A fitted model's guesses for possibly hypothetical materials (not simulated directly)

[ML-r2SCAN meta-GGA] GdIrO3 (space group R-3): r2SCAN gap without the coupling = 1.72 eV
[ML-r2SCAN meta-GGA] Y4P21I (space group Cmcm): r2SCAN gap without the coupling = 1.00 eV
[ML-r2SCAN meta-GGA] KPbLaBr6 (space group P312): r2SCAN gap without the coupling = 4.01 eV
[ML-r2SCAN meta-GGA] KAg3B4C16O32 (space group P-1): r2SCAN gap without the coupling = 2.69 eV
[ML-r2SCAN meta-GGA] CsMg4P3 (space group C2/c): r2SCAN gap without the coupling = 1.84 eV
[ML-r2SCAN meta-GGA] C13H15ClO7 (space group P1): r2SCAN gap without the coupling = 3.37 eV
[ML-r2SCAN meta-GGA] TlIn4I2Br2 (space group P-1): r2SCAN gap without the coupling = 0.51 eV
[ML-r2SCAN meta-GGA] KBrF6 (space group C2/m): r2SCAN gap without the coupling = 3.96 eV
[ML-r2SCAN meta-GGA] P4O6 (space group Fd-3m): r2SCAN gap without the coupling = 4.80 eV
[ML-r2SCAN meta-GGA] Ca8Mg9Zn3Si8N24 (space group C2/c): r2SCAN gap without the coupling = 2.93 eV
[ML-r2SCAN meta-GGA] C12H8O2N4 (space group C2/m): r2SCAN gap without the coupling = 2.04 eV
[ML-r2SCAN meta-GGA] CdThV2O8 (space group I-4m2): r2SCAN gap without the coupling = 3.46 eV
[ML-r2SCAN meta-GGA] CdGa4P4S (space group R3m): r2SCAN gap without the coupling = 1.95 eV
[ML-r2SCAN meta-GGA] CsRbI2Br4 (space group P4/n): r2SCAN gap without the coupling = 2.11 eV
[ML-r2SCAN meta-GGA] CaHg(SeO4)2 (space group C2/m): r2SCAN gap without the coupling = 2.66 eV
[ML-r2SCAN meta-GGA] C6H7N3OS (space group P-1): r2SCAN gap without the coupling = 2.96 eV
[ML-r2SCAN meta-GGA] BiGa3Te6 (space group Cm): r2SCAN gap without the coupling = 0.71 eV
[ML-r2SCAN meta-GGA] C13H11Cl2N2Bi (space group P21/m): r2SCAN gap without the coupling = 2.77 eV
[ML-r2SCAN meta-GGA] SrAlO(BO3) (space group Pccn): r2SCAN gap without the coupling = 5.11 eV
[ML-r2SCAN meta-GGA] Na2NpF8 (space group I4/mmm): r2SCAN gap without the coupling = 1.38 eV
[ML-r2SCAN meta-GGA] Rb2Na6YNb2F19 (space group I4/m): r2SCAN gap without the coupling = 1.33 eV
[ML-r2SCAN meta-GGA] Cs2Hf2O5 (space group C2/m): r2SCAN gap without the coupling = 4.47 eV
[ML-r2SCAN meta-GGA] Cr3SBr4Cl3 (space group P3m1): r2SCAN gap without the coupling = 1.77 eV
[ML-r2SCAN meta-GGA] Tl3La2SbS6 (space group C2/m): r2SCAN gap without the coupling = 1.30 eV
[ML-r2SCAN meta-GGA] BaH2Br4 (space group Fddd): r2SCAN gap without the coupling = 5.10 eV
[ML-r2SCAN meta-GGA] AgSbSeS (space group P2): r2SCAN gap without the coupling = 1.12 eV
[ML-r2SCAN meta-GGA] SrIn2S4 (space group Cccm): r2SCAN gap without the coupling = 2.77 eV
[ML-r2SCAN meta-GGA] Ba3Pb2(BO3)3F (space group C2221): r2SCAN gap without the coupling = 3.87 eV
[ML-r2SCAN meta-GGA] Sr2V2TeO9 (space group P-1): r2SCAN gap without the coupling = 3.09 eV
[ML-r2SCAN meta-GGA] BNH2 (space group C2221): r2SCAN gap without the coupling = 4.64 eV
[ML-r2SCAN meta-GGA] Na3MoO4F (space group Pnma): r2SCAN gap without the coupling = 5.07 eV
[ML-r2SCAN meta-GGA] Y3InTe6 (space group C2/m): r2SCAN gap without the coupling = 0.55 eV